1. Ti₃Ni on top of amorphous ZrO₂: ML-r2SCAN (remark: a learned potential made the glass; this method failed a lab check) metal gate effective work function 3.75 eV
2. In₂MnO₄ in Fd3̄m, (110) face, from the bulk band edges: ML-HSE06 ionization potential (IP) 6.41 eV
3. IrGe in Pnma, (210) face: ML-PBEsol electron work function 4.92 eV
4. URa₂O₃N in P1̄: ML-r2SCAN heat of formation -2.72 eV per atom
5. Nb₃Ac₄P₃N₁₄ in P2₁/c: ML-r2SCAN lattice contribution to the thermal conductivity at 300 K (directional average, single isotope per element, r2SCAN + BTE) 2.77 W/(m K)
6. I-42d CdGeAs2(110) on F-43m AlAs(110): ML-r2SCAN+rVV10 (remark: this method failed a lab check) work of separation 1.58 J/m^2
7. Pb6CdTe7 in R-3, at 300 K: ML-r2SCAN+rVV10 isotopically pure lattice thermal conductivity 0.69 W/(m K)
8. ordered Cs₀.₅K₁.₅Te in Pmc2₁: ML-HSE06 with spin-orbit coupling where it matters, over all directions electron effective mass 0.29 m_e
9. In₁₅CdSc₄Te₆ in P3m1: ML-r2SCAN+rVV10 heat of formation -0.47 eV per atom
10. IrPtSc₂ in P2₁/m: ML-r2SCAN free-carrier plasma frequency 4.30 eV
11. Co₂VAsO₈ in P1: ML-r2SCAN+rVV10 heat of formation -1.56 eV per atom
12. W (110)/ZrO₂ (001) (tetragonal zirconia type): ML-r2SCAN+rVV10 with HSE06 band edges n-type Schottky barrier height 1.37 eV
13. a-Li₂₄As₁₈Se₃₂S₂₆ (at.%): ML-r2SCAN with HSE06's shift (remark: a learned potential made the glass; this method failed a lab check) predicted Tauc gap 2.00 eV
14. ScZn on top of amorphous Al₂O₃: ML-r2SCAN (remark: a learned potential made the glass) W_sep (unrelaxed) 3.19 J/m^2
15. BaSrSe₂S₈ in R3̄: ML-r2SCAN electron effective mass 1.08 m_e
16. Sc8Al2Ga6Mo3Os in P-6: ML-r2SCAN G-modulus 59 GPa
17. SrF₂ (111)/InGaP₂ (112) [zincblende (110)] interface: ML-r2SCAN+rVV10 with HSE06 band edges valence-band offset (SrF₂ minus InGaP₂) -5.28 eV
18. W₂Li₂O₇ in P1̄, F-on-O substitution (FO): ML-HSE06 (remark: further charges may be stable) charge-state transition level (+1/0) referenced to the VBM 3.72 eV
19. a-SnO₀.₂₄N₁.₁₇: ML-r2SCAN (remark: a learned potential made the glass) static dielectric constant ε_0 20.4
20. Al₀.₁₂₅Ga₀.₈₇₅As₀.₃₇₅Sb₀.₆₂₅/In₀.₄₃₇₅Ga₀.₅₆₂₅As₀.₀₆₂₅P₀.₄₃₇₅Sb₀.₅ heterostructure, strained to InP (110): ML-HSE06 + SOC (remark: this method failed a lab check) conduction-band offset (In₀.₄₃₇₅Ga₀.₅₆₂₅As₀.₀₆₂₅P₀.₄₃₇₅Sb₀.₅ minus Al₀.₁₂₅Ga₀.₈₇₅As₀.₃₇₅Sb₀.₆₂₅) -0.13 eV
21. α-W (110) on top of TiAl₃ (001): ML-r2SCAN+rVV10 (remark: this method failed a lab check) work of separation 4.95 J/m^2
22. Nd₂La₂O₇ in Imma, Nd on the La site (NdLa): ML-DD-RSH-CAM (remark: further charges may be stable; 4f levels left out) charge-state transition level (+1/0) referenced to the VBM 1.39 eV
23. α-In₂Se₃ monolayer (octahedral In down) contacted by Co (0001): ML-r2SCAN+rVV10 W_ad (unrelaxed) 2.21 J/m^2
24. NbS₃ in P2₁/c, H-on-S substitution (HS), in the growth regime where the defect forms most readily: ML-r2SCAN+rVV10 with HSE06 band edges (remark: further charges may be stable) energy of defect formation with the Fermi level at the gap centre 1.30 eV